| Formula | Symmetry | Case | Functional | Remark | Result |
|---|---|---|---|---|---|
| Cs20SbAs3Te16F8 | Cm | - | ML-HSEsol | - | enthalpy of formation -1.42 eV atom⁻¹ |
| Pb3Ta on amorphous HfO2 | - | - | ML-DFT-r2SCAN | a learned potential made the glass | work of adhesion Wad for rigid separation 0.33 J/m2 |
| tetragonal O2 Si1 | I4/mcm | (110) slab | ML-r2SCAN+rVV10 | - | γ_surf 1.35 J/m2 |
| Sr2CaP2 | Ibam | Li on Ca's site | ML-r2SCAN+rVV10 with HSE06 band edges | further charges may be stable | (0/-) charge transition level above the VBM 0.18 eV |